Wherever a method is named below, the value is a machine-learned estimate of what it would give, not a calculation or measurement. Some random noise has been added.

The ML-estimated r2SCAN functional places the work of separation for NiAl(110) on LiAlO2(100) (γ-LiAlO2 structure) with an amount of O equivalent to 1/4 ML trapped beneath the film (remark: not checked against measurements) at about 0.29 J/m2.
For the relaxed work of separation for Tl(0001) on ZrO2(-111) (baddeleyite structure) with C at a coverage of 1.42 ML between them (remark: this method failed a lab check: a work of adhesion's change between two substrates), the ML-estimated r2SCAN+rVV10 value is about 0.3 J/m2.
System: a film of Bi(0001) on W-ended W2B(001) (CuAl2 structure) with 13.8 S atoms per square nanometre at the interface (remark: not checked against measurements); functional: ML-estimated r2SCAN; separation energy per unit area (after relaxation, impurity kept on the side that minimizes the energy): 0.3 J/m².
In the ML-estimated r2SCAN+rVV10 description of Hf(0001) on Pd2Si(11-21) (Fe2P structure) with 8.5 O atoms per square nanometre between them (remark: this method has passed no lab check, and failed one on pairs that react), the relaxed interfacial work of separation is about 2.32 J/m2.
ML-estimated r2SCAN predicts the relaxed film-substrate work of separation for a layer of Rh(111) on a substrate of Li2CO3(001) (zabuyelite structure) with Cl at an areal density of 9.7 nm^-2 sandwiched between them (remark: not checked against measurements) to be 0.08 J/m².
We report the ML-estimated r2SCAN relaxed work of separation (impurity left on the energetically preferred surface) for the interface between Ag(001) and WSi2(001) (molybdenum disilicide structure) containing 8.7e14 atoms/cm² of Zr (remark: not checked against measurements) as 2.48 J/m².
Based on ML-estimated r2SCAN+rVV10, the relaxed work of separation for Al2O3(100) (β-gallia structure) covered first with O at an areal density of 7.7 nm^-2 and then with In(101) (remark: this method failed a lab check: a work of adhesion's change between two substrates) is estimated at 0.5 J/m².
For the Cu(111)/rhombohedral MoB2-type MoB2(10-14) junction incorporating Ti at 0.42 monolayer coverage (remark: this method has passed no lab check, and failed one on pairs that react), we find the ML-estimated r2SCAN+rVV10 work of separation (relaxed, with the impurity staying on whichever surface gives the lower energy) to be 3.2 J/m².
The table lists the ML-estimated r2SCAN+rVV10 film-substrate work of separation (including relaxation, with the impurity remaining on the surface where it is more stable) for the Al3Sc(111)/fluorite-type CaF2(111) interface with 9.0 atoms of B per square nanometre (remark: this method failed a lab check: a work of adhesion's change between two substrates) as 0.6 J/m².
The predicted relaxed separation energy per unit area for W(110) in contact with Fe2P-type Pd2Si(0001) across an interface containing C at a dose of 1.1e15 cm^-2 (remark: not checked against measurements), using ML-estimated r2SCAN, is about 1.91 J/m2.
Using ML-estimated r2SCAN+rVV10, we find that the separation energy per unit area (after relaxation, impurity kept on the side that minimizes the energy) for NbB(111) (CrB structure) covered first with 5.7e14 atoms/cm² of O and then with Nb(110) (remark: this method has passed no lab check, and failed one on pairs that react) is 3.83 J/m².
Here the relaxed film-substrate work of separation for Cu(111)/Ta3N5(011) (pseudobrookite structure) with 0.78 ML of O between film and substrate (remark: this method failed its lab check) is given by ML-estimated r2SCAN+rVV10 as 1.17 J/m2.
When an overlayer of NiAl(110) on rock salt-type NbN(001) with Cl at 2/3 monolayer coverage at the buried interface (remark: this method has passed no lab check, and failed one on pairs that react) is treated with ML-estimated r2SCAN+rVV10, the relaxed work of separation (impurity left on the energetically preferred surface) is about 2.22 J/m².
When baddeleyite-type HfO2(-111) coated with Nb(110), with 3.4 atoms of N per square nanometre at the boundary (remark: not checked against measurements) is treated with ML-estimated r2SCAN, the relaxed work of separation (impurity left on the energetically preferred surface) is about 1.5 J/m².
For the Al3Sc(111)/HfC(001) (rock salt structure) boundary decorated with 3/4 ML of O (remark: not checked against measurements), the impurity-modified work of separation at the ML-estimated r2SCAN level of theory is 0.31 J/m2.
Going by ML-estimated r2SCAN+rVV10, the relaxed separation work (lower of the values for leaving the impurity on the film or on the substrate) for the Rh(001)/rutile-type IrO2(100) junction incorporating 1/3 ML of C (remark: this method has passed no lab check, and failed one on pairs that react) should be about 2.3 J/m².
